According to ML-DFT-r2SCAN, Ti$_{7}$Co in P$\bar{6}$m2 has a formation energy of -0.01 eV/atom. According to ML-DFT-r2SCAN, Pd$_{2}$B/3C-SiC(100) has an interface energy of 1.09 J/m². At the ML-r2SCAN+rVV10 with HSE06 band edges level, F-43m CuI(110) on P-1 In4Sn3O12(001) shows a valence offset (film less substrate) of 2.63 eV. According to ML-r2SCAN+U, the V–Zn exchange defect in TiVZn$_{3}$N$_{7}$ in Ibam (charge: 0) has an energy to exchange two nearby atoms of 1.46 eV.